Neural-network predictions for known or invented materials.

Formula	Space group	Functional	Remark	Result
CsScAs2H2O8	C2/c	ML-r2SCAN meta-GGA	without LO-TO splitting	highest optical phonon frequency at Γ 3190 cm^-1
K0.5Ag0.5SbO3/SrTiO3 on SrZrO3(001)	-	an ML model of a dielectric-dependent hybrid + SOC	this method failed a lab check	CBO (SrTiO3 − K0.5Ag0.5SbO3) 1.96 eV